Surrogate-model predictions

ML-estimated HSE06 gives Zn at the Zr position complexed with Ti at the Zr position in m-zirconia (remark: shallow levels aren't counted) a (3+/2+) level relative to the valence band maximum of 0.15 eV. ML-predicted HSE06 gives a C vacancy complexed with Pd at the C position in 3C-silicon carbide (remark: shallow levels aren't counted) a (3+/2+) level relative to the valence band maximum of 0.1 eV. ML-HSE06 predicts that S at the O position complexed with Al at the In position in bixbyite indium oxide (Ia-3) (remark: shallow levels aren't counted) has a (2+/0) level relative to the valence band maximum of 1.75 eV. ML-estimated HSE06 predicts that Ge at the Si position complexed with Be at the Si position in α-quartz silica (P3_221) (remark: shallow levels aren't counted) has a (-/2-) level relative to the valence band maximum of 3.04 eV. surrogate HSE06 predicts that a Si interstitial complexed with Bi at the Ge position in zinc-blende Si0.5Ge0.5 (F-43m) (atomically ordered alloy) (remark: shallow levels aren't counted) has a (+/0) level relative to the valence band maximum of 0.97 eV. surrogate HSE06 predicts that K in an interstitial position complexed with Ga at the Zr position in zircon-type ZrSiO4 (remark: shallow levels aren't counted) has a (0/2-) level relative to the valence band maximum of 5.66 eV. ML-estimated HSE06 gives C on La's site next to Cu on La's site in hexagonal La2O3 (P-3m1) (remark: shallow levels aren't counted) a (-/3-) level relative to the valence band maximum of 4.2 eV. surrogate HSE06 predicts that Cu in an interstitial position complexed with W at the Hf position in monoclinic ordered Hf0.5Zr0.5O2 (Pc) (atomically ordered alloy) (remark: shallow levels aren't counted) has a (3+/2+) level relative to the valence band maximum of 2.95 eV.